Estimates for ideal, clean interfaces

P2/c Lu2WO6(001) on Pm-3m SrTiO3(100) by ML-predicted r2SCAN+rVV10 => work per unit area to separate the interface into two free surfaces 1.82 J/m²
P-3m1 Nd2O3(0001) on I-42d ZnCN2(110) by ML-predicted r2SCAN+rVV10 => work per unit area to separate the interface into two free surfaces 0.93 J/m²
Pm-3m Cu3Au(110) on P-3m1 Tm2O2S(0001) by ML-predicted r2SCAN+rVV10 (remark: this method failed a lab check: work of separation) => work per unit area to separate the interface into two free surfaces 1.34 J/m²
L12 CuAu3 (100) grown on cubic cadmium sulfide (100) by ML-predicted r2SCAN+rVV10 (remark: this method failed a lab check: work of separation) => work per unit area to separate the interface into two free surfaces 1.75 J/m²
cubic potassium oxide (110) grown on tetragonal lanthanum copper oxyselenide (100) by ML-predicted r2SCAN+rVV10 => work per unit area to separate the interface into two free surfaces 1.04 J/m²
hexagonal dihafnium sulfide (0001) grown on trigonal BaMg2As2 (0001) by ML-predicted r2SCAN+rVV10 (remark: this method failed a lab check: work of separation) => work per unit area to separate the interface into two free surfaces 1.71 J/m²
orthorhombic yttrium monosilicide (010) grown on hexagonal aluminum diboride (0001) by ML-predicted r2SCAN+rVV10 => work per unit area to separate the interface into two free surfaces 2.66 J/m²
I41md TaP(001) on I4/mcm Mo5Si3(100) by ML-predicted r2SCAN+rVV10 => work per unit area to separate the interface into two free surfaces 4.96 J/m²
MAX-phase V2GaC (10-10) grown on tetragonal copper indium diselenide (101) by ML-predicted r2SCAN+rVV10 (remark: this method failed a lab check: work of separation) => work per unit area to separate the interface into two free surfaces 1.16 J/m²
bcc potassium (111) grown on cubic zinc sulfide (111)A by ML-predicted r2SCAN+rVV10 (remark: this method failed a lab check: work of separation) => work per unit area to separate the interface into two free surfaces 0.88 J/m²
CrB-type nickel monoboride (111) grown on zircon-type yttrium orthovanadate (110) by ML-predicted r2SCAN+rVV10 (remark: this method failed a lab check: work of separation) => work per unit area to separate the interface into two free surfaces 0.91 J/m²
Fm-3m Cs2SnCl6(110) on Immm RbO(001) by ML-predicted r2SCAN+rVV10 => work per unit area to separate the interface into two free surfaces 0.22 J/m²
R-3m Sb(0001) on I-42d CaGeN2(110) by ML-predicted r2SCAN+rVV10 (remark: this method failed a lab check: work of separation) => work per unit area to separate the interface into two free surfaces 0.48 J/m²
rock-salt magnesium oxide (100) grown on matlockite-type lead fluorobromide (001) by ML-predicted r2SCAN+rVV10 => work per unit area to separate the interface into two free surfaces 0.32 J/m²
C2/c SrSiO3(11-1) on I-42d CaGeN2(100) by ML-predicted r2SCAN+rVV10 => work per unit area to separate the interface into two free surfaces 1.28 J/m²
bcc tantalum (110) grown on CsCl-type HoHg (110) by ML-predicted r2SCAN+rVV10 => work per unit area to separate the interface into two free surfaces 3.03 J/m²
cubic LaZn (100) grown on cubic strontium fluoride (110) by ML-predicted r2SCAN+rVV10 (remark: this method failed a lab check: work of separation) => work per unit area to separate the interface into two free surfaces 0.7 J/m²
β-W (100) grown on cubic silver bromide (100) by ML-predicted r2SCAN+rVV10 (remark: this method failed a lab check: work of separation) => work per unit area to separate the interface into two free surfaces 2.1 J/m²
CoO-terminated delafossite-type PtCoO2 (01−11) covered by strontium (001) by ML-predicted r2SCAN+rVV10 (remark: this method has passed no lab check, and failed one on pairs that react) => reversible work per unit area to separate the interface into two free surfaces 2.49 J/m²
orthorhombic YGe3 (010) grown on rhombohedral Bi3Se4 (0001) by ML-predicted r2SCAN+rVV10 => work per unit area to separate the interface into two free surfaces 2.14 J/m²
orthorhombic calcium manganite (010) grown on cubic rubidium hexachlorotellurate (100) by ML-predicted r2SCAN+rVV10 => work per unit area to separate the interface into two free surfaces 0.49 J/m²
P6/mmm TaB2(0001) on Pmmn TaNi3(001) by ML-predicted r2SCAN+rVV10 => work per unit area to separate the interface into two free surfaces 5.3 J/m²
trigonal Zr5Te6 (10-10) grown on enargite Cu3AsS4 (010) by ML-predicted r2SCAN+rVV10 (remark: this method failed a lab check: work of separation) => work per unit area to separate the interface into two free surfaces 0.99 J/m²
orthorhombic zirconium digermanide (010) grown on rhombohedral NaInS2 (10-14) by ML-predicted r2SCAN+rVV10 (remark: this method failed a lab check: work of separation) => work per unit area to separate the interface into two free surfaces 1.53 J/m²